Estimates, from a fitted model

ML-estimated heat of formation [eV/atom]
K₉Li₆Ta₂As₃O₂₀ -2.27
RhAg 0.19
Hf₂TeN₂ -1.64
Li7VLaN5 -0.93
RbZrF₅ -3.79
VZn2 (P-3m1) -0.11
NdTi₂ -0.01
Rb2Ta3H4BrO10 -2.30